Estimates, from a fitted model

ML-estimated band-gap energy [eV]:
NdTlS₂ is 2.06
Y₀.₅Sb₁.₅O₂.₇₃S₀.₂₇ is 2.65
SrCl₁.₆Br₀.₄ (Fm3̄m) is 7.05
Ba₀.₇₅Sr₂.₂₅Er₄O₉ is 5.29
ordered Mg₀.₂Hg₀.₄Cd₀.₄Te is 0.95
Zn0.7Mg0.3F2 is 8.70
Cu₂ZnSn₀.₆₄Si₀.₃₆S₄ is 1.84
CdInBiTe is 0.18
NaErP₂Se₆ is 1.98
Gd₂CdTe₄ is 1.22
Sr₀.₉₉Ba₀.₀₁SnS₃ is 1.69
NaWCl₆ is 1.47
TbAgSe₂ is 1.69
Ag₆P₀.₂₅As₀.₇₅S₅Cl is 1.64
La₀.₉₈Ce₀.₀₂I₃ is 3.24
Sr₃Fe₂O₅I₂ is 1.84
Na₂CdGe₁.₉₆Si₀.₀₄S₆ is 2.82
Zr1.9Ta0.1N3.03O0.12 is 1.92
NdAsO₃ is 3.58
Ba₃Mg₉As₂O₁₇ is 5.04
InHg4As3Br3 is 1.69
SrSnAg₂Se₄ is 1.23
CaB2S4 is 3.64
Bi₂SrO₄ (P1) is 3.01